Estimated by a model fitted to DFT

ML-predicted HSE06 run on monoclinic HfO2, Sc_Hf-Ni_i pair finished: binding energy evaluated at the conduction band's bottom = -0.07 eV
surrogate HSE06 run on 4H-SiC (space group P63mc), Ba_C substitution next to an O_C substitution finished: binding energy of the pair in charge state +4 = -0.31 eV
ML-predicted HSE06 run on beta-Ga2O3 (space group C2/m), complex of a carbon atom occupying a gallium site and fluorine on the oxygen site finished: binding energy at E_F = the host's own trapped hole's level = 0.22 eV
ML-estimated HSE06 run on sapphire (Al2O3), Be_Al-Zn_Al pair finished: binding energy (Fermi level at the conduction band's bottom) = -0.41 eV